Surrogate-model predictions for known or invented materials (not simulated directly)

ML-r2SCAN+U gives In6 La2 O13 Po3 (No. 186) a formation energy of -1.97 eV/atom.